Machine-learning estimates, not calculations

Formula & Functional & Remark & Work of separation [J/m²] \\
\hline
Cu(111) on Zr-ended Zr2SnC(0001) (211 MAX structure) & ML-r²SCAN+rVV10 & this method has passed no lab check, and failed one on pairs that react & 3.8 \\
tetragonal TiAl(110)/monoclinic Co$_2$Al$_9$(011) stack & ML-r²SCAN+rVV10 & - & 3.1 \\
P63mc AlN(0001)B on F-43m SiC(111)B & ML-r²SCAN+rVV10 & - & 3.9 \\
Cmcm BaPd(010) on R-3c TeO3(01-12) & ML-r²SCAN+rVV10 & this method failed a lab check: work of separation & 3.4 \\
body-centered cubic V(110)/cubic CsBr(110) stack & ML-r²SCAN+rVV10 & this method failed a lab check: work of separation & 0.5 \\
olivine-type BeAl$_2$O$_4$(100)/monoclinic SrAl$_4$O$_7$(100) stack & ML-r²SCAN+rVV10 & - & 1.9 \\
trigonal CaMg$_2$Bi$_2$(10$\bar{1}$1)/cubic K$_2$Se(110) stack & ML-r²SCAN+rVV10 & - & 0.6 \\
tetragonal MnIr(110)/cubic ZrO$_2$(110) stack & ML-r²SCAN+rVV10 & this method failed a lab check: work of separation & 2 \\